Surrogate-model predictions

3C-CSi, vacancy-assisted diffusion of substitutional Ti on Si sites, q=0; ML-estimated r²SCAN; migration barrier 5.29 eV